{"formula": "amorphous MgZnS2 on 4H-SiC", "xc": "ML-r2SCAN with hybrid band edges", "remark": "a learned potential made the glass; this method failed a lab check", "conduction-band edge of MgZnS₂ above that of 4H-SiC [eV]": 0.23}
{"formula": "amorphous Y0.9Ho0.1O1.5 on GaN", "xc": "ML-r2SCAN with hybrid band edges", "remark": "a learned potential made the glass; this method failed a lab check; 4f levels left out", "conduction-band edge of Y₀.₉Ho₀.₁O₁.₅ above that of GaN [eV]": 1.32}
{"formula": "amorphous NbYO₄–single-layer WS₂ interface", "xc": "ML-r2SCAN with hybrid band edges", "remark": "a learned potential made the glass; this method failed a lab check", "conduction-band edge of NbYO₄ above that of WS₂ [eV]": 1.17}
{"formula": "amorphous NbO₁.₅₂N₀.₆₅–Si interface", "xc": "ML-r2SCAN with hybrid band edges", "remark": "a learned potential made the glass; this method failed a lab check", "conduction-band edge of Nb₁O₁.₅₂N₀.₆₅ above that of Si [eV]": -0.16}
{"formula": "amorphous Si0.7Nd0.3O1.85 on monolayer MoS2", "xc": "ML-r2SCAN with hybrid band edges", "remark": "a learned potential made the glass; this method failed a lab check; 4f levels left out", "conduction-band edge of Si₀.₇Nd₀.₃O₁.₈₅ above that of MoS₂ [eV]": 2.92}
{"formula": "amorphous Ho₂Ba₂O₅–4H-SiC interface", "xc": "ML-r2SCAN with hybrid band edges", "remark": "a learned potential made the glass; this method failed a lab check; 4f levels left out", "conduction-band edge of Ho₂Ba₂O₅ above that of 4H-SiC [eV]": -0.28}
{"formula": "amorphous Dy₀.₉P₀.₁O₀.₉₇N₀.₄₂–GaN interface", "xc": "ML-r2SCAN with hybrid band edges", "remark": "a learned potential made the glass; this method failed a lab check; 4f levels left out", "conduction-band edge of Dy₀.₉P₀.₁O₀.₉₇N₀.₄₂ above that of GaN [eV]": 1.21}
{"formula": "amorphous Si2Tb2O7 on GaN", "xc": "ML-r2SCAN with hybrid band edges", "remark": "a learned potential made the glass; this method failed a lab check; 4f levels left out", "conduction-band edge of Si₂Tb₂O₇ above that of GaN [eV]": 2.78}
{"formula": "amorphous Si₀.₉Zn₀.₁O₁.₉–4H-SiC interface", "xc": "ML-r2SCAN with hybrid band edges", "remark": "a learned potential made the glass; this method failed a lab check", "conduction-band edge of Si₀.₉Zn₀.₁O₁.₉ above that of 4H-SiC [eV]": 2.39}
{"formula": "amorphous Ga0.6Zr0.4O1.7 on monolayer MoTe2", "xc": "ML-r2SCAN with hybrid band edges", "remark": "a learned potential made the glass; this method failed a lab check", "conduction-band edge of Ga₀.₆Zr₀.₄O₁.₇ above that of MoTe₂ [eV]": 0.70}
{"formula": "amorphous Ga₀.₈Si₀.₂O₁.₁₆N₀.₂₉–4H-SiC interface", "xc": "ML-r2SCAN with hybrid band edges", "remark": "a learned potential made the glass; this method failed a lab check", "conduction-band edge of Ga₀.₈Si₀.₂O₁.₁₆N₀.₂₉ above that of 4H-SiC [eV]": -0.58}
{"formula": "amorphous B0.8Si0.2O1.37N0.15 on monolayer WSe2", "xc": "ML-r2SCAN with hybrid band edges", "remark": "a learned potential made the glass; this method failed a lab check", "conduction-band edge of B₀.₈Si₀.₂O₁.₃₇N₀.₁₅ above that of WSe₂ [eV]": 2.54}
{"formula": "amorphous Ga0.9Hf0.1O0.94N0.4 on 4H-SiC", "xc": "ML-r2SCAN with hybrid band edges", "remark": "a learned potential made the glass; this method failed a lab check", "conduction-band edge of Ga₀.₉Hf₀.₁O₀.₉₄N₀.₄ above that of 4H-SiC [eV]": -1.01}
{"formula": "amorphous Dy₀.₉Si₀.₁O₁.₅₅–4H-SiC interface", "xc": "ML-r2SCAN with hybrid band edges", "remark": "a learned potential made the glass; this method failed a lab check; 4f levels left out", "conduction-band edge of Dy₀.₉Si₀.₁O₁.₅₅ above that of 4H-SiC [eV]": 0.23}
{"formula": "amorphous BaSnO₃–GaN interface", "xc": "ML-r2SCAN with hybrid band edges", "remark": "a learned potential made the glass; this method failed a lab check", "conduction-band edge of BaSnO₃ above that of GaN [eV]": 0.07}
{"formula": "amorphous Ga₀.₆La₀.₄O₁.₅–4H-SiC interface", "xc": "ML-r2SCAN with hybrid band edges", "remark": "a learned potential made the glass; this method failed a lab check", "conduction-band edge of Ga₀.₆La₀.₄O₁.₅ above that of 4H-SiC [eV]": -0.13}
{"formula": "amorphous Si₀.₆In₀.₄O₂.₂–GaN interface", "xc": "ML-r2SCAN with hybrid band edges", "remark": "a learned potential made the glass; this method failed a lab check", "conduction-band edge of Si₀.₆In₀.₄O₂.₂ above that of GaN [eV]": 0.75}
{"formula": "amorphous Si0.6Ti0.4O1.71N0.19 on GaAs", "xc": "ML-r2SCAN with hybrid band edges", "remark": "a learned potential made the glass; this method failed a lab check", "conduction-band edge of Si₀.₆Ti₀.₄O₁.₇₁N₀.₁₉ above that of GaAs [eV]": 1.60}
{"formula": "amorphous Nb₀.₆P₀.₄O₂.₅–single-layer MoS₂ interface", "xc": "ML-r2SCAN with hybrid band edges", "remark": "a learned potential made the glass; this method failed a lab check", "conduction-band edge of Nb₀.₆P₀.₄O₂.₅ above that of MoS₂ [eV]": 0.40}
{"formula": "amorphous Zr₀.₉B₀.₁O₁.₉₅–4H-SiC interface", "xc": "ML-r2SCAN with hybrid band edges", "remark": "a learned potential made the glass; this method failed a lab check", "conduction-band edge of Zr₀.₉B₀.₁O₁.₉₅ above that of 4H-SiC [eV]": 0.41}
{"formula": "amorphous Ba0.8Zr0.2O1.2 on 4H-SiC", "xc": "ML-r2SCAN with hybrid band edges", "remark": "a learned potential made the glass; this method failed a lab check", "conduction-band edge of Ba₀.₈Zr₀.₂O₁.₂ above that of 4H-SiC [eV]": -0.23}
{"formula": "amorphous Be1Se0.61N0.26 on InSb", "xc": "ML-r2SCAN with hybrid band edges", "remark": "a learned potential made the glass; this method failed a lab check", "conduction-band edge of Be₁Se₀.₆₁N₀.₂₆ above that of InSb [eV]": 2.87}
{"formula": "amorphous Hf0.9P0.1O2.05 on monolayer WSe2", "xc": "ML-r2SCAN with hybrid band edges", "remark": "a learned potential made the glass; this method failed a lab check", "conduction-band edge of Hf₀.₉P₀.₁O₂.₀₅ above that of WSe₂ [eV]": 1.55}
{"formula": "amorphous Dy₀.₆Be₀.₄O₁.₃–single-layer WSe₂ interface", "xc": "ML-r2SCAN with hybrid band edges", "remark": "a learned potential made the glass; this method failed a lab check; 4f levels left out", "conduction-band edge of Dy₀.₆Be₀.₄O₁.₃ above that of WSe₂ [eV]": 2.83}
{"formula": "amorphous Zr₀.₇Ho₀.₃O₁.₈₅–GaN interface", "xc": "ML-r2SCAN with hybrid band edges", "remark": "a learned potential made the glass; this method failed a lab check; 4f levels left out", "conduction-band edge of Zr₀.₇Ho₀.₃O₁.₈₅ above that of GaN [eV]": 1.40}
{"formula": "amorphous Nb₀.₈La₀.₂O₂.₃–GaN interface", "xc": "ML-r2SCAN with hybrid band edges", "remark": "a learned potential made the glass; this method failed a lab check", "conduction-band edge of Nb₀.₈La₀.₂O₂.₃ above that of GaN [eV]": 1.04}
{"formula": "amorphous GaAlO₃–single-layer WSe₂ interface", "xc": "ML-r2SCAN with hybrid band edges", "remark": "a learned potential made the glass; this method failed a lab check", "conduction-band edge of GaAlO₃ above that of WSe₂ [eV]": 0.12}
{"formula": "amorphous SmLaO3 on monolayer MoS2", "xc": "ML-r2SCAN with hybrid band edges", "remark": "a learned potential made the glass; this method failed a lab check; 4f levels left out", "conduction-band edge of SmLaO₃ above that of MoS₂ [eV]": 3.54}
{"formula": "amorphous Al0.7Ni0.3O1.35 on InP", "xc": "ML-r2SCAN with hybrid band edges, after melting in r2SCAN", "remark": "this method failed a lab check", "conduction-band edge of Al₀.₇Ni₀.₃O₁.₃₅ above that of InP [eV]": 2.63}
{"formula": "amorphous Ga₀.₉Si₀.₁O₁.₃₃N₀.₁₅–GaN interface", "xc": "ML-r2SCAN with hybrid band edges", "remark": "a learned potential made the glass; this method failed a lab check", "conduction-band edge of Ga₀.₉Si₀.₁O₁.₃₃N₀.₁₅ above that of GaN [eV]": 0.62}
{"formula": "amorphous SrₓMg₁₋ₓO (x = 0.6)–single-layer MoS₂ interface", "xc": "ML-r2SCAN with hybrid band edges", "remark": "a learned potential made the glass; this method failed a lab check", "conduction-band edge of Sr₀.₆Mg₀.₄O₁ above that of MoS₂ [eV]": 3.23}
{"formula": "amorphous Ta₀.₈Mg₀.₂O₂.₂–GaN interface", "xc": "ML-r2SCAN with hybrid band edges", "remark": "a learned potential made the glass; this method failed a lab check", "conduction-band edge of Ta₀.₈Mg₀.₂O₂.₂ above that of GaN [eV]": 1.45}